Machine-learning estimates, not calculations

compound & functional & remark & work of separation (WoS) [J m-2] \\
\hline
InSe(0001) (P6$_3$/mmc) covered by CuAl$_2$(110) (I4/mcm) & ML-r²SCAN+rVV10 & this method failed a lab check: work of separation & 0.5 \\
Immm Ti3B4(001) on Pnma Ca3SiO(001) & ML-r²SCAN+rVV10 & this method failed a lab check: work of separation & 0.9 \\